Estimates for ideal, clean interfaces

ML-predicted r²SCAN+rVV10 gives Fd3̄m Si(110) covered by Pnnm CrB₄(100) (remark: this method failed a lab check: work of separation) a W_sep of 3.67 J m-2.

ML-predicted r²SCAN+rVV10 predicts that AgMg(110) on Ta-ended Ta2B(001) (CuAl2 structure) (remark: this method has passed no lab check, and failed one on pairs that react) has a W_sep of 2.81 J m-2.

ML-predicted r²SCAN+rVV10 predicts that P4/nmm TmOI(001) covered by I4/mcm AgAuF₄(100) has a W_sep of 0.25 J m-2.

ML-predicted r²SCAN+rVV10 predicts that I4/mmm OsAl₂(101) covered by P4̄m2 InGaSb₂(112) [zincblende (110)] has a W_sep of 1.92 J m-2.

ML-predicted r²SCAN+rVV10 gives P6₃mc ZnO(112̄0) covered by P6̄2m CaP(101̄0) a W_sep of 1.74 J m-2.

ML-predicted r²SCAN+rVV10 predicts that Al(001) on Sn-ended Zr2SnC(0001) (211 MAX structure) (remark: this method has passed no lab check, and failed one on pairs that react) has a W_sep of 2 J m-2.

ML-predicted r²SCAN+rVV10 predicts that F4̄3m BeS(111)B covered by P6₃/mmc Be(0001) (remark: this method failed a lab check: work of separation) has a W_sep of 0.68 J m-2.

ML-predicted r²SCAN+rVV10 predicts that Pna2₁ LiB₃O₅(100) covered by R3̄m LiPb(101̄1) (remark: this method failed a lab check: work of separation) has a W_sep of 0.77 J m-2.

ML-predicted r²SCAN+rVV10 predicts that P63/mmc CuS(0001) on Fd-3m Si(111) (remark: this method failed a lab check: work of separation) has a W_sep of 2.46 J m-2.

ML-predicted r²SCAN+rVV10 predicts that P4/mmm CoPt(001) on Pnma BiCuS2(001) (remark: this method failed a lab check: work of separation) has a W_sep of 2.56 J m-2.

ML-predicted r²SCAN+rVV10 predicts that Fm-3m Ag(100) on Fd-3m Gd2Ti2O7(100) (remark: this method failed a lab check: work of separation) has a W_sep of 0.51 J m-2.

ML-predicted r²SCAN+rVV10 predicts that GeO₂(100) (rutile type) with an Os(0001) overlayer (remark: this method failed a lab check: a work of adhesion's change between two substrates) has a W_sep of 1.34 J m-2.